formula, method, remark, result
AlSb0.25P0.75–Al0.5625In0.4375As heterointerface (substrate: GaAs(001)), ML-HSE06 + spin-orbit coupling, this method failed a lab check, conduction band step from AlP0.75Sb0.25 to In0.4375Al0.5625As 0.32 eV
Al0.125Ga0.875As0.5625Sb0.4375–indium phosphide heterointerface (substrate: InP(001)), ML-HSE06 + spin-orbit coupling, this method failed a lab check, conduction band step from Al0.125Ga0.875As0.5625Sb0.4375 to InP -0.21 eV
GaP0.625As0.375–AlP0.875As0.125 heterointerface (substrate: GaP(001)), ML-HSE06 + spin-orbit coupling, this method failed a lab check, conduction band step from GaAs0.375P0.625 to AlAs0.125P0.875 -0.61 eV
AlSb/In0.0625Al0.9375As0.5625Sb0.4375 on InP(001), ML-HSE06 + spin-orbit coupling, this method failed a lab check, conduction band step from AlSb to In0.0625Al0.9375As0.5625Sb0.4375 0.01 eV